Estimated by a model fitted to DFT

Pd3B (001)/ScGe (001) by ML-r2SCAN+rVV10 → work of separation 2.69 J/m²
Pt(111) on TaN-ended TaN(0001) (ε-TaN structure) by ML-r2SCAN+rVV10 (remark: this method has passed no lab check, and failed one on pairs that react) → work of separation 2.58 J/m²